a-As₁₁S₂₈Te₆₁ by ML-r2SCAN with HSE06's shift (remark: a learned potential made the glass; this method failed a lab check) => predicted Tauc band gap 0.65 eV